Surrogate-model predictions

Within ML-r2SCAN+rVV10, Pm-3m ScRh3(110) on P-421c Pd4Se(110) is found to have a work of separation (WoS) of 4.23 J/m^2. Within ML-r2SCAN+rVV10, the LiF(100) (Fm-3m)/Bi2Al4O9(001) (Pbam) interface is found to have a work of separation (WoS) of 0.26 J/m^2. the SrGa4O7(110) (C2/c)/BaO(100) (Fm-3m) interface was studied in ML-r2SCAN+rVV10, where its work of separation (WoS) equals 1.4 J/m^2. Cmcm YGe(010) on Fm-3m Ni(111) was studied in ML-r2SCAN+rVV10, where its work of separation (WoS) equals 3.49 J/m^2. Within ML-r2SCAN+rVV10, the YScO3(001) (Pnma)/Sr3Ti2O7(001) (I4/mmm) interface is found to have a work of separation (WoS) of 1.06 J/m^2. Pm-3m FeRh(100) on Pmc21 ScAlN2(100) [wurtzite (11-20)] was studied in ML-r2SCAN+rVV10 (remark: this method failed a lab check: work of separation), where its work of separation (WoS) equals 2.61 J/m^2. the Ir(111) (Fm-3m)/ScPdSb(110) (F-43m) interface was studied in ML-r2SCAN+rVV10 (remark: this method failed a lab check: work of separation), where its work of separation (WoS) equals 3.35 J/m^2. P63/mmc Ru(0001) on P63/mmc MnTe(0001) was studied in ML-r2SCAN+rVV10 (remark: this method failed a lab check: work of separation), where its work of separation (WoS) equals 1.93 J/m^2. the Os(0001) (P63/mmc)/BaAg2(011) (Imma) interface was studied in ML-r2SCAN+rVV10, where its work of separation (WoS) equals 2.26 J/m^2. Within ML-r2SCAN+rVV10, the Pt2Si(101) (I4/mmm)/MgCl2(0001) (P-3m1) interface (remark: this method failed a lab check: work of separation) is found to have a work of separation (WoS) of 0.3 J/m^2. the ZrTe(11-20) (P-6m2)/SnO2(110) (P42/mnm) interface was studied in ML-r2SCAN+rVV10 (remark: this method failed a lab check: work of separation), where its work of separation (WoS) equals 2.07 J/m^2. the Nb3Ge(100) (Pm-3n)/SrCO3(101) (Pnma) interface was studied in ML-r2SCAN+rVV10 (remark: this method failed a lab check: work of separation), where its work of separation (WoS) equals 1.36 J/m^2. the RbNdO2(0001) (R-3m)/MnTe(0001) (P63/mmc) interface was studied in ML-r2SCAN+rVV10, where its work of separation (WoS) equals 0.37 J/m^2. the TaO2(100) (P42/mnm)/MoO2(010) (P21/c) interface was studied in ML-r2SCAN+rVV10, where its work of separation (WoS) equals 3.05 J/m^2. the WSi2(101) (I4/mmm)/Cr2AlC(10-10) (P63/mmc) interface was studied in ML-r2SCAN+rVV10, where its work of separation (WoS) equals 2.18 J/m^2. the NbGe2(0001) (P6222)/Pd5B2(100) (C2/c) interface was studied in ML-r2SCAN+rVV10, where its work of separation (WoS) equals 3.19 J/m^2. Within ML-r2SCAN+rVV10, the MgF2(100) (P42/mnm)/Rb3AuO(110) (Pm-3m) interface is found to have a work of separation (WoS) of 0.32 J/m^2. the TaB2(10-11) (P6/mmm)/KErTe2(0001) (R-3m) interface was studied in ML-r2SCAN+rVV10 (remark: this method failed a lab check: work of separation), where its work of separation (WoS) equals 0.33 J/m^2. the RbHoSe2(0001) (R-3m)/SiO2(101) (P41212) interface was studied in ML-r2SCAN+rVV10, where its work of separation (WoS) equals 0.53 J/m^2. P63/m Nb3Se4(10-10) on Fm-3m ZrN(100) was studied in ML-r2SCAN+rVV10, where its work of separation (WoS) equals 1.59 J/m^2. the TiN(100) (Fm-3m)/KAuO2(010) (Pmmm) interface was studied in ML-r2SCAN+rVV10 (remark: this method failed a lab check: work of separation), where its work of separation (WoS) equals 0.26 J/m^2. the SiTe2(0001) (P-3m1)/GeF2(101) (P212121) interface was studied in ML-r2SCAN+rVV10 (remark: this method failed a lab check: work of separation), where its work of separation (WoS) equals 0.18 J/m^2. the TiSe2(0001) (P-3m1)/PtS2(0001) (P-3m1) interface was studied in ML-r2SCAN+rVV10 (remark: this method failed a lab check: work of separation), where its work of separation (WoS) equals 0.36 J/m^2. Within ML-r2SCAN+rVV10, P63/mmc Hf(0001) on Fm-3m Co2MnGe(110) is found to have a work of separation (WoS) of 4.48 J/m^2.